Estimated by a model fitted to DFT

- zinc(II) selenide (ZnSe), Al-Be pair (Al_Zn–Beᵢ): ML-HSE (remark: shallow levels aren't counted) trap depth Ec − Et (+1/+3) 0.9 eV
- monoclinic hafnia, Ag-Mo pair (AgHf–MoHf): estimated HSE (remark: shallow levels aren't counted) trap depth Ec − Et (−2/−1) 2.34 eV